Surrogate-model predictions

Calculations on P6/mmm YCo5(0001) on P42/mnm MoO2(100) with surrogate r²SCAN+rVV10 yield a work of interfacial separation of 2.2 J m⁻².

Calculations on a film of MnPt(110) on Er(10-10) with surrogate r²SCAN+rVV10 yield a work of interfacial separation of 3.5 J m⁻².

Calculations on a film of Cu15Si4(110) on Tc(10-11) with surrogate r²SCAN+rVV10 yield a work of interfacial separation of 4.6 J m⁻².

With surrogate r²SCAN+rVV10, we obtain for a film of Bi2MoO6(100) on LaCuOS(001) a work of interfacial separation of 0.9 J m⁻².

Calculations on a film of AuSn(10-11) on MgCl2(0001) with surrogate r²SCAN+rVV10 (remark: this method failed a lab check: work of separation) yield a work of interfacial separation of 0.2 J m⁻².

With surrogate r²SCAN+rVV10, we obtain for a film of AuI(001) on cubic CdS(110) a work of interfacial separation of 0.2 J m⁻².

With surrogate r²SCAN+rVV10, we obtain for a film of Co2Al9(101) on Hf2Si(211) a work of interfacial separation of 3.4 J m⁻².

Calculations on a film of FeAl3Si2(001) on KF(100) with surrogate r²SCAN+rVV10 (remark: this method failed a lab check: work of separation) yield a work of interfacial separation of 0.6 J m⁻².

With surrogate r²SCAN+rVV10, we obtain for the Al(111)–CaMoO4(112) (scheelite type) interface (remark: this method failed a lab check: a work of adhesion's change between two substrates) a work of separation (WoS) of 0.6 J m⁻².

With surrogate r²SCAN+rVV10, we obtain for F-43m YNiBi(110) on I4/mmm Sr2TiO4(001) a work of interfacial separation of 1 J m⁻².

Calculations on a film of PdCu3(111) on Mg4Nb2O9(0001) with surrogate r²SCAN+rVV10 (remark: this method failed a lab check: work of separation) yield a work of interfacial separation of 0.9 J m⁻².

With surrogate r²SCAN+rVV10, we obtain for a film of CoPt(001) on PbZrO3(011) (remark: this method failed a lab check: work of separation) a work of interfacial separation of 1.6 J m⁻².

Calculations on Fddd TiSi2(111) on I-42d CuBSe2(101) with surrogate r²SCAN+rVV10 (remark: this method failed a lab check: work of separation) yield a work of interfacial separation of 1.6 J m⁻².

With surrogate r²SCAN+rVV10, we obtain for a film of YPt2(110) on AlTi4N3(0001) a work of interfacial separation of 4.6 J m⁻².

Calculations on a film of Ni(100) on hexagonal CdS(10-10) with surrogate r²SCAN+rVV10 (remark: this method failed a lab check: work of separation) yield a work of interfacial separation of 1.8 J m⁻².

Calculations on a film of Ag(110) on BaTe2(112) with surrogate r²SCAN+rVV10 (remark: this method failed a lab check: work of separation) yield a work of interfacial separation of 1 J m⁻².

With surrogate r²SCAN+rVV10, we obtain for a film of TiAl3(112) on Zr(10-10) a work of interfacial separation of 3.3 J m⁻².

Calculations on a film of ZrB12(100) on TbHg(100) with surrogate r²SCAN+rVV10 yield a work of interfacial separation of 3.9 J m⁻².

With surrogate r²SCAN+rVV10, we obtain for a film of MgAg(111) on Zr3Al3C5(0001) a work of interfacial separation of 2 J m⁻².

Calculations on a film of Pb(111) on Nb2AlC(0001) with surrogate r²SCAN+rVV10 yield a work of interfacial separation of 2.7 J m⁻².

With surrogate r²SCAN+rVV10, we obtain for the Re(0001)–Nb2O5(110) (B-type pentoxide type) interface (remark: this method failed a lab check: a work of adhesion's change between two substrates) a work of separation (WoS) of 1.7 J m⁻².

Calculations on a film of Ta2Se3(10-1) on Th3N4(0001) with surrogate r²SCAN+rVV10 (remark: this method failed a lab check: work of separation) yield a work of interfacial separation of 0.8 J m⁻².

With surrogate r²SCAN+rVV10, we obtain for a film of Fe3O4(110) on Mg(0001) a work of interfacial separation of 1.5 J m⁻².

Calculations on a film of TiGe2(010) on TaB2(10-11) with surrogate r²SCAN+rVV10 yield a work of interfacial separation of 2.3 J m⁻².